ML-r2SCAN meta-GGA gives the (101) surface of YCoS3 [C2/c] an ionisation energy of 5.58 eV.
ML-r2SCAN+rVV10 predicts that the (01-12) facet of ScYLi<sub>2</sub>CO<sub>2</sub> [R3m, no. 160] has an ionisation energy of 2.85 eV.
ML-r2SCAN meta-GGA gives the (201) facet of CeTl<sub>5</sub>S<sub>4</sub> [C2/m, no. 12] an ionisation energy of 3.36 eV.
ML-r2SCAN+rVV10 predicts that the (1-11) surface of La3AlCdSb4Se [P-1] has an ionisation energy of 4.31 eV.
ML-r2SCAN meta-GGA predicts that the (010) facet of InCs<sub>3</sub>P<sub>2</sub> [P-1, no. 2] has an ionisation energy of 1.84 eV.
ML-r2SCAN meta-GGA predicts that the (010) surface of Ni2CaMoO6 [P21/c] has an ionisation energy of 5.92 eV.
ML-r2SCAN meta-GGA gives the (011) facet of CuNa<sub>2</sub>O<sub>2</sub> [Immm, no. 71] an ionisation energy of 2.32 eV.
ML-r2SCAN meta-GGA predicts that the (111) facet of ScCsRb<sub>2</sub>F<sub>6</sub> [Fm-3m, no. 225] has an ionisation energy of 6.53 eV.
ML-r2SCAN meta-GGA gives the (210) facet of PtHgCs<sub>2</sub>F<sub>6</sub> [Fm-3m, no. 225] an ionisation energy of 4.88 eV.
ML-r2SCAN+rVV10 gives the (110) facet of Y<sub>2</sub>BaGe<sub>4</sub>O<sub>12</sub> [P4/nbm, no. 125] an ionisation energy of 5.77 eV.
ML-r2SCAN meta-GGA predicts that the (01-11) facet of Nb<sub>2</sub>LiNaTe<sub>4</sub> [P-3m1, no. 164] has an ionisation energy of 4.07 eV.
ML-r2SCAN meta-GGA predicts that the (001) facet of TaBaRbO<sub>4</sub> [P4/nmm, no. 129] has an ionisation energy of 3.69 eV.
ML-r2SCAN meta-GGA gives the (0001) surface of Ca2HfZrO6 [R3] an ionisation energy of 4.50 eV.
ML-r2SCAN meta-GGA gives the (10-1) facet of SrBaC<sub>3</sub> [C2/m, no. 12] an ionisation energy of 2.68 eV.
ML-r2SCAN meta-GGA gives the (110) facet of BC<sub>2</sub>As [I-42d, no. 122] an ionisation energy of 5.45 eV.
ML-r2SCAN+rVV10 gives the (001) facet of Sn<sub>2</sub>ScCs<sub>2</sub>SbBr<sub>12</sub> [P2<sub>1</sub>/m, no. 11] an ionisation energy of 6.16 eV.
ML-r2SCAN meta-GGA predicts that the (001) facet of GeOs<sub>2</sub>SiS<sub>4</sub> [P2, no. 3] has an ionisation energy of 5.06 eV.
ML-r2SCAN meta-GGA gives the (010) facet of AuLaSrO<sub>3</sub> [P1, no. 1] an ionisation energy of 4.05 eV.
ML-r2SCAN+U gives the (110) facet of C<sub>11</sub>H<sub>10</sub>N<sub>2</sub>O<sub>6</sub> [Ima2, no. 46] an ionisation energy of 6.05 eV.
ML-r2SCAN meta-GGA predicts that the (11-22) facet of Al<sub>2</sub>InSb<sub>3</sub> [P3m1, no. 156] has an ionisation energy of 4.97 eV.
ML-r2SCAN+rVV10 predicts that the (010) facet of C<sub>2</sub>H<sub>7</sub>NO<sub>3</sub>S [P2<sub>1</sub>/c, no. 14] has an ionisation energy of 6.85 eV.
ML-r2SCAN meta-GGA predicts that the (010) facet of Ba<sub>3</sub>PO<sub>2</sub>N<sub>2</sub>H [Pnma, no. 62] has an ionisation energy of 2.55 eV.
ML-r2SCAN meta-GGA predicts that the (001) surface of Rb3YAc2O6 [C2/m] has an ionisation energy of 1.65 eV.
ML-r2SCAN meta-GGA predicts that the (110) facet of Lu<sub>2</sub>Pb<sub>2</sub>O<sub>7</sub> [Fd-3m, no. 227] has an ionisation energy of 5.68 eV.